Approximate values from a learned model for known or invented materials (not simulated directly)

ML-r2SCAN run on ZrRuAsO6 [P4_2nm, No. 102] finished: hole effective mass mp* = 6.5 mₑ
ML-r2SCAN run on Ba4BeV2Cl2O9 [P2_1, No. 4] finished: clamped-ion permittivity ε∞ computed with the r2SCAN functional = 3.30
ML-r2SCAN+rVV10 run on (0001) MgSc2Bi4I8 surface [P-3m1, No. 164] finished: ionization potential (IP) = 4.65 eV
ML-r2SCAN+rVV10 run on a-In11.3Si9.5Y8Ti7.7O63.4 (remark: a learned potential made the glass) finished: mass density ρm = 4.74 g/cm³
ML-r2SCAN+rVV10 run on K2Rb4U3Pb6Se18 [P4/nmm, No. 129] finished: ε(0) = 26.9
ML-r2SCAN run on BaPb2Bi2 [R-3m] finished: plasma frequency = 1.09 eV
ML-LDA run on Ti3NbSi3 [Pm-3m, No. 221] finished: bulk modulus = 173 GPa
ML-r2SCAN run on Co2ZrIn [P4/mmm], (001) surface finished: work function φ = 4.27 eV
ML-r2SCAN and r2SCAN+rVV10 run on Ba3Sc5Ag3Se5S8 [Cc, No. 9] finished: ε(0) = 18.1
ML-r2SCAN run on Co2MnGa [P4/mmm] finished: plasma frequency = 3.36 eV
ML-r2SCAN+rVV10 with HSE06 band edges run on GaSb [F-43m, No. 216], Zn_Ga defect, in the growth that favours it most (remark: further charges may be stable) finished: formation energy (EF = Eg/2) = -0.21 eV
ML-r2SCAN+rVV10 with HSE06 band edges run on film of 4H-CdBr2(0001) [4H polytype] on cubic InP(110) finished: hole barrier from CdBr2 into InP = -2.50 eV
ML-r2SCAN run on Au5Sn2Ge2 [C2/m] finished: ΔHf = 0.03 eV atom⁻¹
an ML model of a dielectric-dependent hybrid with spin–orbit coupling run on YScO3/LaAlO3 on KTaO3(001) (remark: this method failed a lab check) finished: hole barrier from YScO3 into LaAlO3 = -0.13 eV
ML-HSE06 run on BaCuNiAs2 [I-4m2, No. 119] finished: predicted band-gap energy = 0.00 eV
ML-HSE06 with spin–orbit coupling run on junction between InAs1−xPx (x = 0.375) and In0.25Al0.75As0.5625Sb0.4375, strained to GaAs (110) (remark: this method failed a lab check) finished: hole barrier from InAs0.625P0.375 into In0.25Al0.75As0.5625Sb0.4375 = -0.21 eV